Properties predicted by machine learning for materials that may not exist (not first-principles results)

We ran ML-r²SCAN+U on tetragonal Fe15Ni3GeO21 (space group P42/nmc) and found that its compression modulus is 178 GPa.